Surrogate-model predictions

At the surrogate r2SCAN+rVV10 level, a CsCl-type ThTe(110)/fcc Ag(100) stack shows a work of separation W_sep of 1.63 J/m^2.
According to surrogate r2SCAN+rVV10, Pmn21 WTe2(001) on Fm-3m Cs2GeF6(111) (remark: this method failed a lab check: work of separation) has a work of separation W_sep of 0.19 J/m^2.